Approximate values from a learned model for real and hypothetical materials:

monoclinic Cs₂BaSiO₄ in P2 by ML-r2SCAN+U and HSE06 => max. longitudinal piezo coefficient e 0.1 C m⁻²
Pd2CuZn7 in P-4m2 by ML-r2SCAN meta-GGA => imaginary part of the dielectric constant due to interband transitions at 0.75 eV 40
Sr2Ta5Nb2Ge2Au13 in I-43m by ML-r2SCAN meta-GGA => ΔE_f with SOC -0.3 eV/atom
Ca2BiTaO6 in P21/c by ML-r2SCAN meta-GGA => ionic dielectric constant ε_ion 53
orthorhombic Hf₄GeRh₂ in Cmcm by ML-r2SCAN meta-GGA => imaginary part of the dielectric constant due to interband transitions at 3 eV 14
Fm-3m Au(110) on Fm-3m PbSe(100) by ML-r2SCAN+rVV10 with HSE06 band edges (remark: this method failed a lab check) => barrier height Φ_Bp 0.3 eV
monoclinic Sr₃CeAg in C2/m by ML-r2SCAN meta-GGA => Debye characteristic temperature 147 K
BiTeAs in C2/m by ML-r2SCAN+rVV10 => atomization energy per atom 2.7 eV/atom